Estimated by a model fitted to DFT

ML-estimated r2SCAN+rVV10 predicts that Pm-3m YPt3(100) on P42/mnm IrO2(101) has a work per unit area to separate the interface into two free surfaces of 3 J/m^2.
ML-estimated r2SCAN+rVV10 predicts that the TbTe(100) (Fm-3m)/Pd(111) (Fm-3m) interface has a work per unit area to separate the interface into two free surfaces of 2.78 J/m^2.
ML-estimated r2SCAN+rVV10 predicts that P213 CoSi(100) on P63/mmc Ru2B3(10-10) has a work per unit area to separate the interface into two free surfaces of 3.88 J/m^2.
ML-estimated r2SCAN+rVV10 predicts that the TiSi2(001) (Cmcm)/Nb6C5(021) (C2/m) interface has a work per unit area to separate the interface into two free surfaces of 2.87 J/m^2.
ML-estimated r2SCAN+rVV10 gives the TiO(201) (C2/m)/YPd3(110) (Pm-3m) interface a work per unit area to separate the interface into two free surfaces of 2.86 J/m^2.
ML-estimated r2SCAN+rVV10 predicts that the Zn(10-10) (P63/mmc)/MoGe2(001) (Pnma) interface has a work per unit area to separate the interface into two free surfaces of 2.72 J/m^2.
ML-estimated r2SCAN+rVV10 predicts that the BaSe3(100) (P-421m)/BaTiF6(10-10) (R-3m) interface has a work per unit area to separate the interface into two free surfaces of 0.37 J/m^2.
ML-estimated r2SCAN+rVV10 gives the TbAs(100) (Fm-3m)/LiBr(100) (Fm-3m) interface (remark: this method failed a lab check: work of separation) a work per unit area to separate the interface into two free surfaces of 0.37 J/m^2.
ML-estimated r2SCAN+rVV10 predicts that the VB2(10-11) (P6/mmm)/Pt2Si(112) (I4/mmm) interface has a work per unit area to separate the interface into two free surfaces of 2.72 J/m^2.
ML-estimated r2SCAN+rVV10 gives the LiTl(110) (Pm-3m)/PrPt2(110) (Fd-3m) interface a work per unit area to separate the interface into two free surfaces of 2.14 J/m^2.
ML-estimated r2SCAN+rVV10 gives P63/mcm Ti5Si3(10-10) on Pm-3m LaZn(100) a work per unit area to separate the interface into two free surfaces of 3.06 J/m^2.
ML-estimated r2SCAN+rVV10 predicts that the YB12(111) (Fm-3m)/Au(111) (Fm-3m) interface has a work per unit area to separate the interface into two free surfaces of 2.49 J/m^2.
ML-estimated r2SCAN+rVV10 predicts that Fm-3m TiN(100) on I41md NbAs(101) has a work per unit area to separate the interface into two free surfaces of 1.59 J/m^2.
ML-estimated r2SCAN+rVV10 gives Al(111) deposited on Ta2Si(101) (remark: this method has passed no lab check, and failed one on pairs that react) a reversible work per unit area to separate the interface into two free surfaces of 3.15 J/m^2.
ML-estimated r2SCAN+rVV10 predicts that the Li2S(110) (Fm-3m)/NaI(110) (Fm-3m) interface has a work per unit area to separate the interface into two free surfaces of 0.29 J/m^2.
ML-estimated r2SCAN+rVV10 gives I4/mcm Co2B(101) on R-3c Zr3O(11-23) a work per unit area to separate the interface into two free surfaces of 4.57 J/m^2.
ML-estimated r2SCAN+rVV10 gives Pm-3m Cu3Au(100) on Pnma CuSbS2(001) (remark: this method failed a lab check: work of separation) a work per unit area to separate the interface into two free surfaces of 1.45 J/m^2.
ML-estimated r2SCAN+rVV10 gives the ZrPtGe(001) (Pnma)/Pt2Si(101) (I4/mmm) interface a work per unit area to separate the interface into two free surfaces of 3.37 J/m^2.
ML-estimated r2SCAN+rVV10 predicts that the BaAl2Te4(100) (P4/nbm)/BaHCl(101) (P4/nmm) interface has a work per unit area to separate the interface into two free surfaces of 0.32 J/m^2.
ML-estimated r2SCAN+rVV10 gives the NbRuSb(110) (F-43m)/Cu2ZnGeS4(110) (I-42m) interface a work per unit area to separate the interface into two free surfaces of 1.64 J/m^2.
ML-estimated r2SCAN+rVV10 gives the NdS(100) (Fm-3m)/RbSmS2(11-20) (R-3m) interface (remark: this method failed a lab check: work of separation) a work per unit area to separate the interface into two free surfaces of 0.85 J/m^2.
ML-estimated r2SCAN+rVV10 predicts that the NbN(100) (Fm-3m)/PdCoO2(01-15) (R-3m) interface has a work per unit area to separate the interface into two free surfaces of 2.58 J/m^2.
ML-estimated r2SCAN+rVV10 predicts that Pb(111) deposited on HfN(001) (remark: this method has passed no lab check, and failed one on pairs that react) has a reversible work per unit area to separate the interface into two free surfaces of 1.47 J/m^2.
ML-estimated r2SCAN+rVV10 gives the Mo2N(101) (I41/amd)/CuS(0001) (P63/mmc) interface a work per unit area to separate the interface into two free surfaces of 3.62 J/m^2.
ML-estimated r2SCAN+rVV10 gives the Co(10-10) (P63/mmc)/Sn(110) (I41/amd) interface a work per unit area to separate the interface into two free surfaces of 2.74 J/m^2.
ML-estimated r2SCAN+rVV10 gives the ScPt3(111) (Pm-3m)/Cu3Sn(100) (Pmmn) interface a work per unit area to separate the interface into two free surfaces of 3.38 J/m^2.
ML-estimated r2SCAN+rVV10 predicts that In(101) deposited on C-terminated Ti3AlC(111) (remark: this method has passed no lab check, and failed one on pairs that react) has a reversible work per unit area to separate the interface into two free surfaces of 2.11 J/m^2.
ML-estimated r2SCAN+rVV10 predicts that the FeNi3(100) (Pm-3m)/Co(110) (Fm-3m) interface has a work per unit area to separate the interface into two free surfaces of 4.65 J/m^2.
ML-estimated r2SCAN+rVV10 predicts that the Li2AgSb(110) (F-43m)/CuCl(110) (F-43m) interface has a work per unit area to separate the interface into two free surfaces of 0.97 J/m^2.
ML-estimated r2SCAN+rVV10 predicts that the AgLaOS(102) (P4/nmm)/SrZrO3(110) (Pm-3m) interface has a work per unit area to separate the interface into two free surfaces of 1.23 J/m^2.
ML-estimated r2SCAN+rVV10 predicts that the KNdTe2(0001) (R-3m)/KLaTe2(0001) (R-3m) interface has a work per unit area to separate the interface into two free surfaces of 0.91 J/m^2.
ML-estimated r2SCAN+rVV10 gives the TmAu(111) (Pm-3m)/RhSi(111) (P213) interface a work per unit area to separate the interface into two free surfaces of 3.24 J/m^2.